Neural-network predictions for possibly hypothetical materials (not first-principles results).

At the ML model of the study of adsorption in HSE06+D4 (starting from r²SCAN's structures) level, the (112) surface plane of Cr8Ir in I4/mmm, No. 139 shows a HSE06-D4 adsorption energy of OH of -1.69 eV.
At the ML-r²SCAN+rVV10 level, a film of RuAl(110) on lithium niobate-type LiNbO3(11−20) (remark: this method failed a lab check) shows a W_sep of 1.48 J/m2.